Machine-learning estimates, not calculations

formula, system, method, "pair binding energy ((W(Hf)-O(i))^{2-} formed from W(Hf)^{0} + O(i)^{2-}, positive means attraction) [eV]"
ferroelectric orthorhombic hafnium oxide, substitutional W impurity at the Hf site neighboring interstitial O (W(Hf)–O(i)), ML-estimated HSE06, 0.17